Surrogate-model predictions for materials that may not exist (not calculations)

ML-r2SCAN run on Mn₇P₆O₂₄ in P1̄ finished: static relative permittivity = 9.7
ML-r2SCAN+rVV10 run on bilayer ZrTeSe₄ (remark: this method failed a lab check) finished: work of separation = 0.274 J/m^2
ML-r2SCAN run on Rh in Fm-3m, dilute Zn solute finished: heat of solution ΔH_sol from the pure element = -0.59 eV
ML-r2SCAN+rVV10 with HSE06 band edges run on NbP (001) on top of CaSc₂O₄ (001) (remark: this method failed a lab check) finished: Schottky barrier height for electrons = 1.22 eV